Estimated by a model fitted to DFT

ML-r2SCAN+rVV10 predicts that a film of L12 ThRh₃(110) on cubic Sc₄C₃(110) (remark: this method failed a lab check: work of separation) has a work of separation of 3.89 J/m².
ML-r2SCAN+rVV10 gives a film of α-Ta(110) on tetragonal ZnGeAs₂(100) (remark: this method failed a lab check: work of separation) a work of separation of 3.06 J/m².
ML-r2SCAN+rVV10 predicts that I4/mcm BaTe2(101) on I4/mmm Li2CN2(100) has a work of separation of 0.44 J/m².
ML-r2SCAN+rVV10 predicts that a film of cubic PdCu₃(110) on monoclinic HfS₃(001) (remark: this method failed a lab check: work of separation) has a work of separation of 1.41 J/m².
ML-r2SCAN+rVV10 gives a film of body-centered tetragonal In(101) on cubic GaP(111)A (remark: this method failed a lab check: work of separation) a work of separation of 1.27 J/m².
ML-r2SCAN+rVV10 predicts that a film of hexagonal Hf₅Ge₃(0001) on cubic InP(111)A (remark: this method failed a lab check: work of separation) has a work of separation of 2.61 J/m².
ML-r2SCAN+rVV10 predicts that a film of L12 Ni₃Si(110) on trigonal HfS₂(0001) (remark: this method failed a lab check: work of separation) has a work of separation of 1.72 J/m².
ML-r2SCAN+rVV10 predicts that a film of monoclinic Ni₃Sn₄(001) on B₂₇-TiB(001) has a work of separation of 3.37 J/m².
ML-r2SCAN+rVV10 gives a film of tetragonal Cu₂CdSnS₄(001) on cubic Cu₃TaSe₄(100) a work of separation of 0.68 J/m².
ML-r2SCAN+rVV10 predicts that a film of fluorite-type PrH₂(111) on α-MoGe₂(101) has a work of separation of 2.22 J/m².
ML-r2SCAN+rVV10 predicts that a film of cubic GaSb(111)A on cubic SrCl₂(111) has a work of separation of 0.22 J/m².
ML-r2SCAN+rVV10 predicts that a film of α-W(110) on tetragonal ZrSiSe(001) has a work of separation of 1.81 J/m².
ML-r2SCAN+rVV10 gives a film of cubic Co₂MnSi(110) on β-K₂SO₄(100) (remark: this method failed a lab check: work of separation) a work of separation of 0.32 J/m².
ML-r2SCAN+rVV10 predicts that a film of tetragonal SrGa₄(112) on cubic HfRu(110) has a work of separation of 2.68 J/m².
ML-r2SCAN+rVV10 gives a film of CsCl-type NdZn(100) on orthorhombic PtSi(011) a work of separation of 3.02 J/m².
ML-r2SCAN+rVV10 gives Y(0001) deposited on C(0001) (graphite type) (remark: this method failed its lab check) a work of separation of 1 J/m².
ML-r2SCAN+rVV10 gives a film of cubic TiRu(110) on hexagonal Y₅Ge₃(0001) a work of separation of 3.02 J/m².
ML-r2SCAN+rVV10 gives a film of cubic Co₂MnGa(110) on cubic InSb(110) (remark: this method failed a lab check: work of separation) a work of separation of 1.77 J/m².
ML-r2SCAN+rVV10 gives a film of AlB2-type YSi₂(112̄0) on rhombohedral Tl₂O(0001) (remark: this method failed a lab check: work of separation) a work of separation of 0.52 J/m².
ML-r2SCAN+rVV10 gives P63/mmc CrSb(10-10) on Pnma SrSnO3(001) (remark: this method failed a lab check: work of separation) a work of separation of 1.73 J/m².
ML-r2SCAN+rVV10 gives P63/mcm Ti5Si3(10-10) on P-421m AgYTe2(001) (remark: this method failed a lab check: work of separation) a work of separation of 1.65 J/m².
ML-r2SCAN+rVV10 gives a film of cubic FeNi₃(111) on cubic CaSe(100) (remark: this method failed a lab check: work of separation) a work of separation of 1.23 J/m².
ML-r2SCAN+rVV10 gives C2/m TaSb2(10-1) on I4/mcm Pt3Ge(101) a work of separation of 1.93 J/m².
ML-r2SCAN+rVV10 predicts that a film of trigonal HfTe₂(0001) on cubic AuZn(111) has a work of separation of 0.71 J/m².
ML-r2SCAN+rVV10 predicts that Pb(111) deposited on S-terminated 211 MAX-structured Ti₂SC(0001) (remark: this method has passed no lab check, and failed one on pairs that react) has a work of separation of 0.93 J/m².
ML-r2SCAN+rVV10 predicts that a film of hexagonal AlN(101̄0) on tetragonal YPO₄(110) has a work of separation of 1.11 J/m².
ML-r2SCAN+rVV10 predicts that Rh(001) deposited on fluorite-structured SrF₂(111) (remark: this method failed a lab check: a work of adhesion's change between two substrates) has a work of separation of 0.68 J/m².
ML-r2SCAN+rVV10 predicts that P4/mbm Nb3Si2(100) on R-3m CdCl2(0001) (remark: this method failed a lab check: work of separation) has a work of separation of 1.22 J/m².
ML-r2SCAN+rVV10 predicts that a film of hexagonal MoTe₂(0001) on rosiaite-type PbSb₂O₆(112̄0) has a work of separation of 0.32 J/m².
ML-r2SCAN+rVV10 predicts that a film of tetragonal InBi(001) on cubic Cs₂PtCl₆(110) (remark: this method failed a lab check: work of separation) has a work of separation of 0.24 J/m².
ML-r2SCAN+rVV10 predicts that a film of orthorhombic NbB(010) on tetragonal FePt(001) has a work of separation of 4.4 J/m².
ML-r2SCAN+rVV10 gives a film of trigonal CaI₂(0001) on rhombohedral BaTiO₃(112̄0) a work of separation of 0.27 J/m².